Machine-learning estimates, not calculations

O hopping via vacancies in SiC (F-43m) (3C, on C's site, paired with a vacancy of C, charge +1) was studied in estimated HSE06, where its migration barrier equals 4.52 eV.